Surrogate-model predictions

At the ML-estimated HSE06 level, Te occupying one O site with Zr at a site normally held by Hf as its nearest neighbour in ferroelectric orthorhombic HfO2 (remark: shallow levels aren't counted) shows a E(+2/0) − E_VBM of 1.95 eV.
According to ML-HSE06, an extra, interstitial nitrogen atom beside chlorine in place of one oxygen atom in tetragonal SnO (remark: shallow levels aren't counted) has a +2/0 level, VBM-referenced of 0 eV.
According to ML-HSE, N at the O position neighboring interstitial vanadium in theta-Al$_2$O$_3$ (remark: shallow levels aren't counted) has a (2+/3+) defect level above the top of the valence band of 0.2 eV.
At the surrogate HSE06 level, the nearest-neighbour pair of O at a site normally held by N and Al occupying one B site in hexagonal BN (remark: shallow levels aren't counted) shows a (0/-1) level measured from the valence band maximum of 3.9 eV.
At the ML-predicted HSE06 level, the first-neighbour pair formed by a single C atom replacing O and As at a site normally held by Zn in zincite (ZnO) (remark: shallow levels aren't counted) shows a +3/+2 level, VBM-referenced of 0.3 eV.
At the ML-estimated HSE06 level, Ga on Si's site next to Ge on Si's site in β-Si3N4 (remark: shallow levels aren't counted) shows a (-1/-3) level measured from the valence band maximum of 5.14 eV.
According to ML-predicted HSE06, the Be_Si-O_i pair in 3C-SiC (remark: shallow levels aren't counted) has an energy of the +1/0 transition above the valence band top of 0.24 eV.
At the ML-HSE06 level, Ge on the Zr site paired with In in place of one Zr atom in monoclinic ZrO2 (P21/c) (remark: shallow levels aren't counted) shows a 0/-1 level relative to the VBM of 0.86 eV.
According to estimated HSE06, an interstitial Li atom adjacent to a vacancy on the O sublattice in cubic In2O3 (remark: shallow levels aren't counted) has a thermodynamic charge transition level (+3/+2) from the valence band of 2.25 eV.
According to estimated HSE06, the nearest-neighbour configuration of an interstitial Be atom and a vacant Sc site in C-type Sc2O3 (remark: shallow levels aren't counted) has a ε(+1/-1) referenced to the valence band edge of 1.13 eV.
At the ML-estimated HSE06 level, Mn substituting for Zn next to the Ga vacancy in InGaZnO4 (P2/m) (an ordered alloy) (remark: shallow levels aren't counted) shows a ε(+1/0) referenced to the valence band edge of 1 eV.
According to estimated HSE06, substitutional Na on the Ge site and one Sb atom in place of a host Ge atom on neighbouring sites in rutile GeO2 (P42/mnm) (remark: shallow levels aren't counted) has a +1/0 level relative to the VBM of 0.51 eV.
At the ML-HSE06 level, a nearest-neighbor pair of a Mo atom occupying a Ga site and a Li atom occupying a Ga site in β-Ga2O3 (C2/m) (remark: shallow levels aren't counted) shows a +1/0 charge-state transition energy above the VBM of 1.95 eV.
At the ML-predicted HSE06 level, Ga on Be's site next to interstitial K in bromellite (BeO) (remark: shallow levels aren't counted) shows a thermodynamic charge transition level (0/-2) from the valence band of 7.98 eV.
At the ML-HSE06 level, Cu on the C sublattice with one Ge atom in place of a host C atom as its nearest neighbour in C (Fd-3m) (remark: shallow levels aren't counted) shows a E(+1/0) − E_VBM of 0.94 eV.
According to estimated HSE06, the Ga_As-Mg_Ga complex in zinc-blende GaAs (remark: shallow levels aren't counted) has a -1/-2 thermodynamic level (from VBM) of 1.11 eV.
According to ML-predicted HSE06, an extra Mn atom between lattice sites directly beside F occupying one O site in hafnon, HfSiO4 (remark: shallow levels aren't counted) has a ε(-1/-2) − E_V of 6.33 eV.
According to ML-estimated HSE06, the nearest-neighbour pair of Lu occupying one Y site and Si occupying one Y site in bixbyite Y2O3 (remark: shallow levels aren't counted) has a ε(-2/-3) referenced to the valence band edge of 5.54 eV.
According to estimated HSE06, Hf on Ga's site next to a vacancy of N in wurtzite GaN (remark: shallow levels aren't counted) has a ε(+1/0) above the valence band maximum of 2.41 eV.
According to estimated HSE06, an As_O substitution next to Sn at a La site in A-type La2O3 (remark: shallow levels aren't counted) has a +2/0 thermodynamic level (from VBM) of 2.36 eV.
According to surrogate HSE06, a complex of a N_S substitution and niobium replacing a zinc atom in zinc-blende ZnS (F-43m) (remark: shallow levels aren't counted) has a (0/-1) level measured from the valence band maximum of 3.13 eV.
According to estimated HSE06, a complex of Ga at a Si site and Pd replacing a Ge atom in SiGe, ordered as zinc blende (the real alloy is random) (remark: shallow levels aren't counted) has an energy of the 0/-1 transition above the valence band top of 0.45 eV.
According to ML-predicted HSE06, the Na_Hf-V_Zr pair in HfZrO4 (Pc) (an ordered alloy) (remark: shallow levels aren't counted) has a E(-4/-5) − E_VBM of 2.25 eV.
According to estimated HSE06, the K_i defect immediately neighbouring a single C interstitial in zinc-blende ZnSe (remark: shallow levels aren't counted) has a ε(+3/+2) − E_V of 0.08 eV.
According to estimated HSE06, an interstitial Mn atom in the first coordination shell of Na at a site normally held by Mg in MgO (Fm-3m) (remark: shallow levels aren't counted) has a transition level above valence band (0/-1) of 5.05 eV.
According to ML-HSE06, a nearest-neighbor pair of interstitial Fe and substitutional P on the Si sublattice in silicon (remark: shallow levels aren't counted) has a +2/+1 ionization level above the VBM of 0.28 eV.
At the ML-HSE06 hybrid DFT level, a vanadium interstitial adjacent to Te substituting for Se in 2H-WSe2 (P63/mmc, #194) (remark: shallow levels aren't counted) shows a transition level above valence band (+2/+1) of 0.83 eV.
According to ML-predicted HSE06, a nearest-neighbor pair of substitutional titanium on the cadmium sublattice and gallium at a cadmium site in zinc-blende CdTe (remark: shallow levels aren't counted) has a ε(+3/+2) referenced to the valence band edge of 0.56 eV.
At the ML-predicted HSE06 level, Mg on the Ti sublattice immediately neighbouring Fe at a site normally held by Ti in tetragonal SrTiO3 (remark: shallow levels aren't counted) shows a E(+2/+1) − E_VBM of 0.4 eV.
At the ML-predicted HSE06 level, Lu replacing an Al atom beside Be on the Al site in wurtzite AlN (P63mc) (remark: shallow levels aren't counted) shows a location of ε(+1/0) above the valence band edge of 0.21 eV.
According to ML-predicted HSE06, a vacancy on the Si sublattice directly beside one C atom in place of a host O atom in α-quartz SiO2 (P3221) (remark: shallow levels aren't counted) has a transition level above valence band (-2/-3) of 6.82 eV.
At the ML-predicted HSE06 level, one Zr atom in place of a host Si atom directly beside Re on the Si sublattice in sinoite (Si2N2O) (remark: shallow levels aren't counted) shows a thermodynamic charge transition level (-1/-2) from the valence band of 5.98 eV.